Output of a DFT surrogate for known or invented materials.

With ML-r2SCAN+rVV10, we obtain for Ba$_2$La$_5$CoSb$_6$ [Pmmm, no. 47] a formation energy of -1.22 eV per atom.